Surrogate-model predictions

With ML-HSE06, we obtain for the Si vacancy paired with interstitial Cu in zinc-blende SiGe in F-43m (an ordered alloy) a binding energy of the complex formed via v_Si(-2) + Cu_i(+1) → v_Si–Cu_i(-1) of 1.75 eV.
Calculations on the Fe_Al-Fe_Al pair in w-AlN with surrogate HSE06 yield a neutral binding energy of 0.2 eV.